formula, space group, method, shear modulus G [GPa]
Li₂BaPt, R3m, ML-r2SCAN meta-GGA, 11.2